Surrogate-model predictions for possibly hypothetical materials.

When Br3CsHg (C2/c) is calculated with ML-r²SCAN+rVV10, the cohesion energy calculated with SO coupling is 2.3 eV atom⁻¹.